Machine-learning estimates, not calculations

Formula  Space group  Case  Method  Remark  Result
alpha-Al2O3  R-3c  Na on Al's site next to Zn on Al's site  surrogate DFT-HSE06  -  binding energy (positive if they attract) (Na_Al(-2) + Zn_Al(-1) → Na_Al–Zn_Al(-3)) -0.92 eV
monoclinic HfO2  -  Nb_Hf-Cu_i complex  estimated DFT-HSE06  shallow levels aren't counted  transition level below conduction band (+2/+1) 2.26 eV
rutile TiO2  -  interstitial Fe diffusion, 2+ charge state  ML-DFT-r2SCAN  -  migration barrier 1.45 eV
wurtzite AlN  -  interstitial Mn diffusion, 1+ charge state  ML-DFT-r2SCAN  -  migration barrier 2.51 eV
zinc-blende AlAs  -  V_As-mediated O_As diffusion, neutral charge state  surrogate DFT-r2SCAN  -  migration barrier 2.59 eV
HfSiO4  I41/amd  Sc on Hf's site next to Si on Hf's site  ML-DFT-HSE06  shallow levels aren't counted  transition level below conduction band (+2/+1) 7.09 eV
C  Fd-3m  Sb on C's site next to Si on C's site  ML-DFT-HSE06  shallow levels aren't counted  transition level above valence band (+1/-1) 5.03 eV
β-Si3N4  -  interstitial Nb diffusion, 3+ charge state  ML-DFT-HSE06  -  migration barrier 0.9 eV
4H-SiC  P63mc, hexagonal  Pt_Si-Li_i complex  surrogate DFT-HSE06  -  binding energy (positive if they attract) (between neutral defects) 2.89 eV
alpha-quartz SiO2  -  Na_Si-F_i complex  ML-estimated DFT-HSE06  shallow levels aren't counted  transition level below conduction band (+1/0) 6.51 eV
zinc-blende GaP  -  Mg_Ga-Ta_Ga complex  ML-estimated DFT-HSE06  -  binding energy (positive if they attract) (Mg_Ga(-1) + Ta_Ga(+1) → Mg_Ga–Ta_Ga(0)) 0.43 eV
2H-MoS2  P63/mmc  interstitial H next to interstitial O  ML-predicted DFT-HSE06  shallow levels aren't counted  transition level above valence band (+1/0) 1.01 eV
zinc-blende InP  -  Cl_i-F_i complex  ML-predicted DFT-HSE06  shallow levels aren't counted  transition level above valence band (0/-2) 1.22 eV
cubic Y2O3  Ia-3  Ta on Y's site next to interstitial O  ML-predicted DFT-HSE06  -  binding energy (positive if they attract) (Ta_Y(+1) + O_i(-2) → Ta_Y–O_i(-1)) 0.84 eV
beta-Ga2O3  C2/m, monoclinic  Mo_Ga-Ga_i complex  estimated DFT-HSE06  shallow levels aren't counted  transition level above valence band (+1/-1) 4.15 eV
2H-WSe2  -  Fe_W-Se_i complex  surrogate DFT-HSE06  -  binding energy (positive if they attract) (Fermi level at the conduction band's bottom) 0.19 eV